To the reader: each result here is what a machine-learned model estimates the named functional would give, not a calculation or measurement. Some random noise has been added.

Here the association energy (> 0 is attractive) for neutral pair from neutral constituents for H on O's site next to interstitial Ti in rutile SnO2 (P42/mnm) is given by ML-predicted DFT-HSE06 as 0.8 eV.
Note on the interface between Au(111) and ZrO₂(110) (polar orthorhombic hafnia structure) containing P at 8.1 atoms per nm² (remark: this method failed a lab check: a work of adhesion's change between two substrates): relaxed work of separation (cost per unit area of detaching the film, with the impurity on the more favourable face) with ML-predicted r2SCAN+rVV10 is 1.1 J/m2.
The ML-predicted DFT-r2SCAN interface segregation energy (lowest-energy interface site minus semiconductor bulk site) for C on a host lattice site at the interface between PdSi (MnP type) and Ge(001) (remark: an idealized interface) is about -0.43 eV.
The predicted interfacial dopant segregation energy for Be on the Si sublattice at the boundary between Si(110) and a film of Sn (remark: an idealized interface), using ML-predicted DFT-r2SCAN, is -1.2 eV.
Note that the ML-predicted DFT-r2SCAN best-site segregation energy for an interstitial Nb atom placed at the CuTe-on-Si(110) interface (remark: an idealized interface) is about -2.68 eV.
Note that the ML-predicted DFT-r2SCAN bulk-to-interface segregation energy for the a-SiO₂/SiGe₃(001) heterointerface hosting the Sc interstitial (remark: an idealized interface; a learned potential made the glass) is -4.3 eV.
